These calculated values have been blurred a little, so none is exact.

The binding energy E$_b$ (isolated defects minus complex) for $\mathrm{Ga_{Ge}}$[−] + $\mathrm{Li_{i}}$[+] ⇌ ($\mathrm{Ga_{Ge}}$–$\mathrm{Li_{i}}$)[0] that approximate HSE assigns to the Li-Ga pair ($\mathrm{Li_{i}}$–$\mathrm{Ga_{Ge}}$) in diamond-cubic Ge is 0.2 eV.
The approximate r²SCAN E$_{seg}$,min for a solid solution of mercury in platinum at a temperature of 500 K is -0.6 eV.
Based on approximate r2SCAN (VASP, relaxed, k points: 3), the change in electron barrier height (ΔΦ$_B$,n) for Se for Si in the film (site 1, with 2 Ti and 2 Si as neighbours) at a contact of amorphous Ti0.50Si0.50 on Si, wide sample 9 is estimated at about -0.27 eV.
The work per unit area to rigidly separate the interface for monolayer WSi$_2$N$_4$ contacted by Bi(0001), according to approximate r2SCAN+rVV10, is 0.1 J/m².
The approximate HSE number for the three-dimensional migration energy of Br hopping between interstitial positions in zinc-blende GaP (F$\bar{4}$3m, no. 216, singly negative) (remark: The lowest form's or the saddle's largest moves, in the smaller cell and then in HSE06, add up to over 0.8 Å, so HSE06's value is less sure) is 0.61 eV.
For F on O's site next to P on Si's site in Si2N2O (Cmc21), the approximate HSE metastable ε(−/2−) − E$_v$ is 4.9 eV.
For the vacancy-N pair ($\mathrm{v_{C}}$–$\mathrm{N_{C}}$) in β-SiC, the approximate HSE E$_c$ − ε(+/0) is about -0.1 eV.
The approximate r2SCAN+rVV10 prediction for the work per unit area to rigidly separate the interface of monolayer MoTe$_2$ contacted by Ru(11$\bar{2}$0) is 2.19 J/m².
System: a Σ11(332) grain boundary in Rh with C in hole 1; functional: approximate r2SCAN (Ansatz, on a learned potential's structure, mesh ang: 32); segregation energy per defect: about 0.05 eV.
When substitutional Tl on Ge or Si sites at the Si$_{0.5}$Ge$_{0.5}$/Si(111) interface (1.95×10¹⁴ atoms/cm²) (remark: the alloy is an ordered stand-in) is treated with approximate r²SCAN, the energy of segregation from the silicon interior to the interface is about -0.20 eV.
For the ε(+/0) − E$_v$ of the vacancy-F pair ($\mathrm{v_{O}}$–$\mathrm{F_{O}}$) in cubic Sc$_2$O$_3$, approximate r²SCAN yields 4.5 eV.
For the Fe-Al pair ($\mathrm{Fe_{Ga}}$–$\mathrm{Al_{Ga}}$) in alpha-GaN, the binding energy E$_b$ (isolated defects minus complex) for neutral pair from neutral constituents expected from approximate HSE is about -0.04 eV.
Turning to vacancy-mediated vanadium diffusion on the Au sublattice in fcc Au (Fm$\bar{3}$m, no. 225), the approximate r²SCAN diffusivity activation energy E$_A$ amounts to 2.0 eV.
For a system consisting of the In$_{0.25}$Ga$_{0.75}$N-on-GaN(0001) heterointerface, the approximate HSE valence band lineup (In$_{0.25}$Ga$_{0.75}$N measured from GaN) is 0.23 eV.
This section concerns the junction between Ga$_{0.8125}$Al$_{0.1875}$As and GaP$_{0.8125}$As$_{0.1875}$, strained to AlP$_{0.8125}$Sb$_{0.1875}$ (001), whose conduction band lineup (GaAs$_{0.1875}$P$_{0.8125}$ measured from Al$_{0.1875}$Ga$_{0.8125}$As) in approximate HSE06+SOC is about -0.09 eV.
The segregation energy per defect that approximate r2SCAN (Ansatz, on a learned potential's structure, grain ang: 14, mesh ang: 32) assigns to a Σ = 13 (320) boundary in molybdenum with two atoms missing (one from the expanded site, one from the compressed site) is about -2.03 eV.
